Estimated by a model fitted to DFT

1. diamond, interstitial Cl next to interstitial Li: estimated HSE06 binding energy when E_F lies at mid-gap 1.32 eV
2. Si-I, Sc at a site normally held by Si with the Au_Si substitutional defect as its nearest neighbour: surrogate HSE06 energy released by the reaction Au_Si(0) + Sc_Si(0) → Au_Si–Sc_Si(0) 1.75 eV
3. β-Ga2O3, V_Ga-V_Ga pair: surrogate HSE06 equilibrium binding energy at the host's own trapped hole's level 0.54 eV
4. monoclinic HfO2 (P21/c), nearest-neighbour pair of a single In atom replacing Hf and Cd occupying one Hf site: surrogate HSE06 pair binding energy (Cd_Hf(0) + In_Hf(0) → Cd_Hf–In_Hf(0)) 0.77 eV
5. α-Al2O3, first-neighbour pair formed by one Cu atom in an interstitial position and the F_i defect: ML-HSE06 binding energy of the pair in charge state +1 1.3 eV
6. 4H-carborundum (P6<sub>3</sub>mc), defect pair of vanadium incorporated on the silicon sublattice and silver incorporated on the silicon sublattice: surrogate HSE06 association energy (Ag<sub>Si</sub><sup>-2</sup> + vanadium<sub>Si</sub><sup>0</sup> → (Ag<sub>Si</sub>-vanadium<sub>Si</sub>)<sup>-2</sup>, positive means attraction) 0.75 eV
7. wurtzite GaN (P63mc), interstitial oxygen beside oxygen replacing a nitrogen atom: estimated HSE06 reaction energy gain for O_N(+1) + O_i(-2) → O_N–O_i(-1) 2.2 eV
8. wurtzite ZnO (P63mc), F on O's site next to interstitial Na: ML-predicted HSE06 binding energy (positive if they attract) (F_O(+1) + Na_i(+1) → F_O–Na_i(+2)) -0.53 eV
9. alpha-quartz SiO2 (P3221), K at an interstitial site next to the F_O substitutional defect: surrogate HSE06 binding energy evaluated at the valence band's top -0.86 eV
10. germanium, 1NN complex of substitutional In on the Ge site with a single Si atom replacing Ge: ML-estimated HSE06 defect-pair binding energy for In_Ge(-1) + Si_Ge(0) → In_Ge–Si_Ge(-1) 0 eV
11. bixbyite In2O3, S occupying one O site directly beside Si at a site normally held by O: surrogate HSE06 binding energy of the complex formed via S_O(0) + Si_O(+1) → S_O–Si_O(+1) 1.2 eV
12. wurtzite AlN, C_Al-Ca_Al pair: ML-estimated HSE06 energy lowering upon pairing, C_Al(+1) + Ca_Al(-1) → C_Al–Ca_Al(0) 1.19 eV
13. zinc-blende InP (F-43m), nearest-neighbour configuration of substitutional Te on the P site and Sn occupying one In site: ML-estimated HSE06 binding energy (attraction positive) for Sn_In(+1) + Te_P(+1) + 2 e⁻ → Sn_In–Te_P(0) -0.42 eV
14. monoclinic ZrO2 (P21/c), Hf_Zr-Zr_O pair: ML-estimated HSE06 binding energy (positive if they attract) (Hf_Zr(0) + Zr_O(-2) → Hf_Zr–Zr_O(-2)) 0.23 eV
15. β-Si3N4, complex of Ge at a site normally held by Si and the Sc-on-Si substitution at nearest-neighbour separation: ML-HSE06 binding energy in the neutral charge state 0.02 eV
16. bulk 2H-WSe2, complex of Al on the W site and Re on the W site: estimated HSE06 E_B (neutral) 1.37 eV
17. zinc-blende GaAs, complex of Te on the As sublattice and a single F atom replacing As at nearest-neighbour separation: surrogate HSE06 binding energy at E_F = mid-gap 0.43 eV
18. rutile GeO2 (P42/mnm), Mg_Ge-K_i pair: ML-estimated HSE06 binding energy at E_F = mid-gap 1.18 eV
19. anatase TiO2, Ca_Ti-Cu_Ti complex: ML-predicted HSE06 complex binding energy, Ca_Ti(-2) + Cu_Ti(-1) → Ca_Ti–Cu_Ti(-3) 0.21 eV
20. fluorite CaF2, empty F lattice site paired with Cl on the F sublattice at nearest-neighbour distance: ML-HSE06 binding energy (Fermi level at the conduction band's bottom) 0.4 eV
21. cuprite Cu2O, substitutional S on the O sublattice paired with a Sb atom occupying a Cu site: ML-predicted HSE06 binding energy (positive if they attract) (S_O(0) + Sb_Cu(+2) → S_O–Sb_Cu(+2)) 0.04 eV
22. Hf0.5Zr0.5O2 in hafnia's polar orthorhombic form, with Hf and Zr in alternate (001) planes, N_O-C_i complex: surrogate HSE06 binding energy (positive if they attract) (between neutral defects) 2.44 eV
23. In0.5Ga0.5As, with In and Ga in alternate (001) planes (the real alloy is mostly random), Cl_As substitutional defect directly beside Al occupying one Ga site: ML-HSE06 binding energy in the neutral charge state 0.33 eV
24. A-type La2O3, I_O substitutional defect with the Sn-on-La substitution as its nearest neighbour: surrogate HSE06 binding energy (positive if they attract) (I_O(-1) + Sn_La(-3) → I_O–Sn_La(-4)) 1.05 eV
25. bulk 2H-MoS2, Fe substituting for Mo next to Si substituting for S: ML-predicted HSE06 pair binding energy (Fe_Mo(0) + Si_S(-1) → Fe_Mo–Si_S(-1)) 0.17 eV
26. hafnon, HfSiO4, Te_O-Ti_Si complex: ML-HSE06 binding energy associated with Te_O(-2) + Ti_Si(-1) → Te_O–Ti_Si(-3) 0.67 eV
27. InGaZnO4 (P2/m), La_Zn substitutional defect directly beside N at an interstitial site, an ordered alloy: ML-estimated HSE06 stabilization energy of the pair in La_Zn(+1) + N_i(0) → La_Zn–N_i(+1) 0.09 eV
28. zinc-blende SiGe (F-43m), H_i-Li_i complex, an ordered alloy: ML-HSE06 charge-conserving binding energy for H_i(+1) + Li_i(+1) → H_i–Li_i(+2) -0.19 eV